A fitted model's guesses for possibly hypothetical materials.

| crystal | symmetry | case | method | remark | result |
|---|---|---|---|---|---|
| HfZnN2 | Pna21 | (110) facet | ML-r2SCAN | - | ionization energy 4.37 eV |
| amorphous barium-carbon-nitrogen (30 at.% Ba, 34 at.% C and 36 at.% N, density 2.756 g/cm³) | - | - | ML-r²SCAN+rVV10 | a learned potential made the glass | modulus of elasticity 97 GPa |
| Rb2TeI6 | P4/mnc | neutral Rb vacancy, Rb-rich | ML-r²SCAN+rVV10 | - | formation energy E_f 4.41 eV |
| a-Zr23.7Sr13.4Ba1.1O61.8 | - | - | ML-r²SCAN+rVV10 | a learned potential made the glass | ρ 5.00 g/cm^3 |